Machine-learning estimates for real and hypothetical materials:

Formula & Symmetry & Theory & Interband ε2 at 5 eV \\
\hline
Co₂NbSiB & I4mm & ML-r2SCAN meta-GGA & 10.7 \\
Zn6Ni5Pd2Au & P63mc & ML-r2SCAN meta-GGA & 6.80 \\
Ag₂₄Mg₉Pu₂Sr₉ & I4/m & ML-r2SCAN meta-GGA & 3.38 \\
PdRhCaAs₂ & I4̄m2 & ML-r2SCAN meta-GGA & 6.53 \\